Estimates for ideal, clean interfaces

Pca21 HfO2 (100) with a P2/c InTaO4 (010) overlayer / ML-predicted r²SCAN+rVV10 / work of separation W_sep: 2.8 J m-2
Pnnm FeP2 (010) with a Pnma SrCaSi (001) overlayer / ML-predicted r²SCAN+rVV10 / work of separation W_sep: 1.7 J m-2
I41/amd WB (112) with an I4/mmm TiAl3 (001) overlayer / ML-predicted r²SCAN+rVV10 / work of separation W_sep: 4.2 J m-2
Fm-3m ThN (111) with a P21/c MoO2 (010) overlayer / ML-predicted r²SCAN+rVV10 / work of separation W_sep: 3.6 J m-2
I-42d CdSnP2 (110) with a P63/mmc InSe (0001) overlayer / ML-predicted r²SCAN+rVV10 / work of separation W_sep: 0.2 J m-2
P63/mmc Ti2GaN(0001) on I-4 BAsO4(100) / ML-predicted r²SCAN+rVV10 (remark: this method failed a lab check: work of separation) / work of separation W_sep: 4 J m-2
R-3m NaN3 (01-12) with a Fm-3m Cu (100) overlayer / ML-predicted r²SCAN+rVV10 (remark: this method failed a lab check: work of separation) / work of separation W_sep: 0.6 J m-2
R-3m Y2C (0001) with a P21/m ZrTe3 (001) overlayer / ML-predicted r²SCAN+rVV10 / work of separation W_sep: 2.1 J m-2
CuAu(101) on TaN-ended TaN(11−21) (ε-TaN structure) / ML-predicted r²SCAN+rVV10 (remark: this method has passed no lab check, and failed one on pairs that react) / work of separation W_sep: 2.5 J m-2
Cu (001) on Si-terminated X1 oxyorthosilicate-type La2SiO5 (010) / ML-predicted r²SCAN+rVV10 (remark: this method failed a lab check: a work of adhesion's change between two substrates) / work of separation W_sep: 0.9 J m-2
R-3c GaF3 (01-12) with an I4/mcm Nb5Si3 (110) overlayer / ML-predicted r²SCAN+rVV10 (remark: this method failed a lab check: work of separation) / work of separation W_sep: 1.9 J m-2
Pm-3m LaMg(111) on P6/mmm BaAg5(0001) / ML-predicted r²SCAN+rVV10 / work of separation W_sep: 2.3 J m-2
P21 Te2O5 (100) with a P6/mmm ScB2 (10-11) overlayer / ML-predicted r²SCAN+rVV10 (remark: this method failed a lab check: work of separation) / work of separation W_sep: 4.6 J m-2
P42/mnm SnO2 (101) with a Pnnm PtO2 (110) overlayer / ML-predicted r²SCAN+rVV10 / work of separation W_sep: 1.9 J m-2
C2/m AlWO4 (20-1) with a C2/c Ta2O5 (110) overlayer / ML-predicted r²SCAN+rVV10 / work of separation W_sep: 0.6 J m-2
P213 RuGe (100) with a Pm-3m PdCu3 (100) overlayer / ML-predicted r²SCAN+rVV10 (remark: this method failed a lab check: work of separation) / work of separation W_sep: 3 J m-2
P-31c Ti6O (10-10) with a P42/mnm MoO2 (001) overlayer / ML-predicted r²SCAN+rVV10 / work of separation W_sep: 4.9 J m-2
Pm-3m HoTl (100) with a Pm-3m Sr3SnO (100) overlayer / ML-predicted r²SCAN+rVV10 / work of separation W_sep: 1.9 J m-2
Fm-3m Mg2Si (111) with a Cmcm CaAg (010) overlayer / ML-predicted r²SCAN+rVV10 (remark: this method failed a lab check: work of separation) / work of separation W_sep: 1.1 J m-2
P4/nmm LaOBr(001) on Fm-3m KF(100) / ML-predicted r²SCAN+rVV10 / work of separation W_sep: 0.1 J m-2
Cmcm SrSn(001) on Fd-3m Si(110) / ML-predicted r²SCAN+rVV10 (remark: this method failed a lab check: work of separation) / work of separation W_sep: 1.5 J m-2
Pnna BiNbO4 (010) with a Pm-3m CuAu3 (111) overlayer / ML-predicted r²SCAN+rVV10 (remark: this method failed a lab check: work of separation) / work of separation W_sep: 0.5 J m-2
Cmcm Nb2B3 (010) with a Pm-3m YPt3 (110) overlayer / ML-predicted r²SCAN+rVV10 / work of separation W_sep: 4.7 J m-2
Pm-3m CoAl(110) on P21/c La2Si2O7(011) / ML-predicted r²SCAN+rVV10 (remark: this method failed a lab check: work of separation) / work of separation W_sep: 0.8 J m-2
P6/mmm LaCu2(10-11) on P63/mmc BN(0001) / ML-predicted r²SCAN+rVV10 (remark: this method failed a lab check: work of separation) / work of separation W_sep: 0.4 J m-2
I41md NbP(103) on R-3m HgIn(01-12) / ML-predicted r²SCAN+rVV10 / work of separation W_sep: 1.3 J m-2
Pmn21 TaIrTe4 (001) with a R-3m PtCoO2 (01-12) overlayer / ML-predicted r²SCAN+rVV10 / work of separation W_sep: 0.8 J m-2
P4/mmm FePd(101) on I4/mmm TiGa3(001) / ML-predicted r²SCAN+rVV10 / work of separation W_sep: 3.4 J m-2
Pnma GdScO3(100) on P-43m Cu3NbS4(110) / ML-predicted r²SCAN+rVV10 / work of separation W_sep: 1.2 J m-2
I-42d CuGaS2(101) on Fm-3m NaCl(110) / ML-predicted r²SCAN+rVV10 / work of separation W_sep: 0.4 J m-2
P3121 Te (10-10) with an I4/mcm Mo2B (101) overlayer / ML-predicted r²SCAN+rVV10 (remark: this method failed a lab check: work of separation) / work of separation W_sep: 2.8 J m-2
P42/mnm IrO2 (101) with a Pnma FeB (001) overlayer / ML-predicted r²SCAN+rVV10 / work of separation W_sep: 3.3 J m-2